Estimates from a network trained on simulations (not calculations)

formula  symmetry  case  theory  remark  result
Bi3NbO7  C2221  Nb/Bi site exchange, charge: 0  ML-r²SCAN  -  ΔE for site exchange of a nearby atom pair 1.8 eV
orthorhombic TiSi(001)/cubic Li2Te(110) stack  -  -  ML-r²SCAN+rVV10 with HSE06 band edges  this method failed a lab check  n-type barrier height 1.2 eV